Machine-learning estimates for known or invented materials (not simulated directly):

[ML-r2SCAN+rVV10] HfSe2 monolayer supported on Al(111): unrelaxed work of separation = 0.49 J/m²